The numbers that follow are not calculations or measurements: all are machine-learned estimates of what the specified method would give. Some random noise has been added.

Based on estimated HSE, the pair binding energy for neutral defects (isolated defects minus complex) for the aluminum-nickel pair (Al_{i}–Ni_{i}) in ZnTe (F-43m) is estimated at 1.6 eV.
System: a vacancy of O next to Na on Si's site in HfSiO4 (I41/amd); functional: estimated HSE; binding energy (positive if they attract) (between neutral defects): 8.3 eV.
The binding energy (neutral defects, energy released on pairing) obtained with estimated HSE for the Bi–Ta complex (Bi_O–Ta_Ti) in rutile (TiO2) is about 1.19 eV.
For Mo on C's site next to O on C's site in C (Fd-3m), estimated HSE gives the E_bind (neutral pair from neutral constituents, positive if bound) as about 6.0 eV.
Property: Eb (neutral defects, > 0 is attractive); system: a N–Zn defect pair (N_{O}–Znᵢ) in rutile (titanium dioxide); estimated HSE value: 2.8 eV.
For the association energy (neutral defects, energy cost of separating the pair) for the Si_Cd-v_Cd associate in cubic cadmium telluride, the estimated HSE value is about 2.1 eV.
Density functional theory with estimated HSE puts the binding energy (positive if they attract) (between neutral defects) for Bi replacing Al neighboring the Al vacancy in aluminum nitride at 5.0 eV.
Here the binding energy Eb for neutral defects (energy released on pairing) for the Bi_Si-Sn_Si associate in 4H-silicon carbide (P63mc) is given by estimated HSE as 0.9 eV.
